Estimates, from a fitted model

For each compound: ML-estimated band gap E_g [electron volts]; ML-estimated Young's modulus [GPa]
Sm0.16Gd1.84Mo3O12, 3.83 78
CsZr0.19W1.81O6, 3.39 96
Ga5RbS6, 2.85 46.4
Eu0.96Ti0.7Co0.3O3, 2.48 206
Sr3.39Tb0.61Bi3, 0.28 51
HgF3, 2.77 30.6
CrNbCsO6, 2.19 42.8
WTlPO6, 3.46 76
Ag3Ta3ZrTe6S23, 1.43 40.7
Ti2Lu2Se2O5 (I4/mmm), 1.14 135
K3Ta2AgSe12 (P21/c), 1.50 22.8
CdPrKS3, 3.00 47.6
LiIn2CsSe4, 2.48 31.2
CrTm3S6, 1.31 106
SiAs1.3P0.7, 1.13 101
NiNb3S10, 0.65 75
Lu1.94Sc0.06FeS4, 1.71 79
Cd1.6Hg2.4SiS6 (Cc), 2.31 47.7
dicesium selenide (Cs2Se), 3.26 15.3
Ga3GeAg3S8, 2.60 56
Mg3Al1.9Fe0.1Pt3O12, 2.20 207
Tb2SrTe4 (Fd-3m), 1.48 50.1
HgAs2S4, 2.07 29.4
PtC2N2, 3.25 32.6